{"compound": "Ca2GeO4", "space_group": "Pbam", "system": "O vacancy", "method": "ML-r2SCAN with HSE06 band edges", "remark": "further charges may be stable", "(+/0) thermodynamic transition level above the valence band edge [eV]": 3.5}